Machine-learning estimates, not calculations

formula; theory; remark; work of separation [J/m²]
V(110) on Sn-ended SrSnO3(010) (orthorhombic perovskite structure); ML-estimated r2SCAN+rVV10; this method failed a lab check: a work of adhesion's change between two substrates; 4.65
Ni3Sn4(100) (C2/m)/Ba2HfS4(001) (I4/mmm) junction; ML-estimated r2SCAN+rVV10; this method failed a lab check: work of separation; 1.38
Ba(110) on Al2O3(11−20) (corundum structure); ML-estimated r2SCAN+rVV10; this method failed a lab check: a work of adhesion's change between two substrates; 1.31
Pnnm CaCl2(100) on I-4 ZnIn2Te4(001); ML-estimated r2SCAN+rVV10; -; 0.2
I4/mcm Ta5Si3(211) on I4/mmm La2BiO2(101); ML-estimated r2SCAN+rVV10; -; 2.04
Nb2AlC(0001) (P63/mmc)/Ta(110) (Im-3m) junction; ML-estimated r2SCAN+rVV10; -; 5.4
Pm-3m NdB6(111) on F-43m TiNiSn(110); ML-estimated r2SCAN+rVV10; this method failed a lab check: work of separation; 2.27
CoSi(111) (P213)/LaMg2(111) (Fd-3m) junction; ML-estimated r2SCAN+rVV10; -; 3.72
Ru(0001) on LaPO4(001) (monazite structure); ML-estimated r2SCAN+rVV10; this method failed a lab check: a work of adhesion's change between two substrates; 0.96
KH(110) (Fm-3m)/CaSnO3(001) (Pnma) junction; ML-estimated r2SCAN+rVV10; -; 1.1
SrPd2(100) (Fd-3m)/MnPt(001) (P4/mmm) junction; ML-estimated r2SCAN+rVV10; -; 3.13
Pmmn Cu3Ge(100) on P42/mnm MnO2(110); ML-estimated r2SCAN+rVV10; this method failed a lab check: work of separation; 1.57
Bi2GeO5(100) (Cmc21)/MoO3(100) (Pnma) junction; ML-estimated r2SCAN+rVV10; -; 0.4
YPd3(100) (Pm-3m)/La2O2Se(01-11) (P-3m1) junction; ML-estimated r2SCAN+rVV10; this method failed a lab check: work of separation; 1.45
NiSb2(010) (Pnnm)/Cu(111) (Fm-3m) junction; ML-estimated r2SCAN+rVV10; -; 1.8
W(111) (Im-3m)/CuSbS2(001) (Pnma) junction; ML-estimated r2SCAN+rVV10; this method failed a lab check: work of separation; 3.21